Estimated by a model fitted to DFT

At the surrogate r2SCAN+rVV10 level, P-421c Pd4Se(100) on P6/mmm MgB2(10-10) shows a W_sep of 4.35 J/m². At the surrogate r2SCAN+rVV10 level, orthorhombic LaRh(010)/cubic CdS(110) (remark: this method failed a lab check: work of separation) shows a W_sep of 1.33 J/m². At the surrogate r2SCAN+rVV10 level, Fm-3m Ag(110) on I4/mmm TiH2(101) shows a W_sep of 1.59 J/m². According to surrogate r2SCAN+rVV10, P-62m TaN(10-11) on P6/mmm CoSn(10-10) has a W_sep of 2.69 J/m². At the surrogate r2SCAN+rVV10 level, tetragonal TiAl3(101)/tetragonal NbGa3(112) shows a W_sep of 3.01 J/m². At the surrogate r2SCAN+rVV10 level, cubic SrTl(111)/cubic NiSi2(111) shows a W_sep of 1.61 J/m². At the surrogate r2SCAN+rVV10 level, hexagonal AlN(11-20)/tetragonal NiSi3P4(100) shows a W_sep of 1.09 J/m². At the surrogate r2SCAN+rVV10 level, tetragonal TaRu(101)/cubic ZrRh3(110) shows a W_sep of 4.89 J/m². According to surrogate r2SCAN+rVV10, Pb(111) on Al-ended Nb2AlC(0001) (211 MAX structure) (remark: this method has passed no lab check, and failed one on pairs that react) has a W_sep of 1.59 J/m². At the surrogate r2SCAN+rVV10 level, I4/mmm In(110) on Pm-3m SrZrO3(110) (remark: this method failed a lab check: work of separation) shows a W_sep of 0.68 J/m². At the surrogate r2SCAN+rVV10 level, Pm-3m TiIr3(111) on Pm-3m PrHg(111) shows a W_sep of 3.31 J/m². According to surrogate r2SCAN+rVV10, cubic NdCd(110)/monoclinic Ni5Ge3(100) has a W_sep of 3.01 J/m². At the surrogate r2SCAN+rVV10 level, hexagonal Pm(0001)/orthorhombic BaPd(010) shows a W_sep of 1.32 J/m². According to surrogate r2SCAN+rVV10, cubic Ni3Ge(110)/rhombohedral Ni3S2(01-12) has a W_sep of 3.36 J/m². According to surrogate r2SCAN+rVV10, Mg(0001) on HfSi2(101) (C49 structure) (remark: this method has passed no lab check, and failed one on pairs that react) has a W_sep of 1.79 J/m². According to surrogate r2SCAN+rVV10, cubic MgIn2S4(100)/monoclinic BiO2(100) has a W_sep of 1.04 J/m². According to surrogate r2SCAN+rVV10, Pm-3m Cu3Au(111) on P-3m1 PtTe2(0001) has a W_sep of 1.29 J/m². According to surrogate r2SCAN+rVV10, Im-3m Na(111) on Pm-3m AuZn(111) has a W_sep of 1.58 J/m². According to surrogate r2SCAN+rVV10, orthorhombic YGe3(010)/orthorhombic Y3Ge5(011) has a W_sep of 2.14 J/m². At the surrogate r2SCAN+rVV10 level, tetragonal MgGeAs2(001)/cubic CsPbBr3(100) shows a W_sep of 0.62 J/m². According to surrogate r2SCAN+rVV10, orthorhombic RuGa2(010)/tetragonal SnO2(101) has a W_sep of 1.72 J/m². At the surrogate r2SCAN+rVV10 level, tetragonal Ti4O5(101)/cubic LuPd(100) shows a W_sep of 2.83 J/m². According to surrogate r2SCAN+rVV10, Pt(001) on Al-ended Ti2AlN(0001) (211 MAX structure) (remark: this method has passed no lab check, and failed one on pairs that react) has a W_sep of 5.45 J/m². At the surrogate r2SCAN+rVV10 level, cubic La2Zr2O7(110)/orthorhombic LaFeO3(100) shows a W_sep of 1.02 J/m². According to surrogate r2SCAN+rVV10, hexagonal MoC(10-10)/cubic SrZrO3(100) (remark: this method failed a lab check: work of separation) has a W_sep of 1.02 J/m². According to surrogate r2SCAN+rVV10, tetragonal Ti2N(110)/rhombohedral Ba3Nb2O8(0001) (remark: this method failed a lab check: work of separation) has a W_sep of 1.18 J/m². At the surrogate r2SCAN+rVV10 level, cubic Ca(100)/tetragonal LiOH(001) (remark: this method failed a lab check: work of separation) shows a W_sep of 0.56 J/m². At the surrogate r2SCAN+rVV10 level, cubic Au(111)/orthorhombic Ni2Ge(101) shows a W_sep of 2.39 J/m². At the surrogate r2SCAN+rVV10 level, tetragonal Hf5Te4(110)/cubic ZrC(100) shows a W_sep of 1.25 J/m². At the surrogate r2SCAN+rVV10 level, hexagonal Dy(10-10)/rhombohedral PtCoO2(01-12) shows a W_sep of 3.95 J/m². According to surrogate r2SCAN+rVV10, orthorhombic YGe3(001)/orthorhombic Na2PtO2(011) (remark: this method failed a lab check: work of separation) has a W_sep of 0.84 J/m². At the surrogate r2SCAN+rVV10 level, TaN(10-11) (P-62m)/cubic ZrW2(100) shows a W_sep of 4.27 J/m².